{"compound": "Ge/Ga0.3125In0.6875P interface, pseudomorphic on InP(110)", "method": "ML-HSE06 + SOC", "remark": "this method failed a lab check", "conduction band discontinuity ΔE_c (positive if higher in In0.6875Ga0.3125P) [eV]": 0.3}
{"compound": "Lu2ZrO5", "space_group": "Cmcm", "system": "Cl atom occupying an O lattice site (Cl_O)", "method": "ML-r2SCAN with HSE06 band edges", "remark": "further charges may be stable", "E(−1/0) - E_VBM [eV]": 5.3}
{"compound": "Tl(0001) bonded to MoO3(100) (molybdite structure)", "method": "ML-r2SCAN+rVV10", "remark": "this method failed a lab check", "interfacial work of separation [J/m²]": 0.7}
{"compound": "Al0.64Hf0.19Si0.17O1.68 glass", "method": "ML-r2SCAN+rVV10", "remark": "a learned potential made the glass", "modulus of elasticity [GPa]": 137}
{"compound": "ordered Ti2Sn0.5Si0.5", "space_group": "P4/mcc", "method": "ML-r²SCAN", "E_form [eV per atom]": -0.5}
{"compound": "LaSc0.75Al0.25O3/KTaO3 interface, pseudomorphic on SrTiO3(001)", "method": "an ML model of a dielectric-dependent hybrid + SOC", "remark": "this method failed a lab check", "valence band discontinuity ΔE_v (positive if higher in LaAl0.25Sc0.75O3) [eV]": 0.3}
{"compound": "HfTa4Re5", "space_group": "P4/mmm", "method": "ML-r²SCAN", "B_0 [GPa]": 279}
{"compound": "ordered Ta0.5Nb0.5HO3", "space_group": "R3c", "method": "ML-HSE06", "estimated band-gap energy [eV]": 4.7}
{"compound": "Al0.37Zr0.32Si0.16Ti0.15O1.815 glass", "method": "ML-r2SCAN with HSE06's shift", "remark": "a learned potential made the glass; this method failed a lab check", "estimated Tauc optical gap [eV]": 4.5}
{"compound": "PtNb4S8", "space_group": "P6_3/mmc", "method": "ML-r²SCAN", "G [GPa]": 50}
{"compound": "amorphous SiO2/HfO2 gate stack with 75% Ce–25% Ge oxide dipole layer", "method": "ML-r²SCAN", "remark": "a learned potential made the glass; this method failed a lab check; the HfO2 is largely crystalline", "threshold voltage shift ΔV_th [V]": -0.47}
{"compound": "MnTi5N6(20-1) surface", "space_group": "C2/m", "method": "ML-r²SCAN", "surface energy γ [J/m²]": 1.5}